- monoclinic CsRb5Br6 (C2/m): ML-r2SCAN + spin-orbit coupling spin splitting ΔE_VB 0.00 meV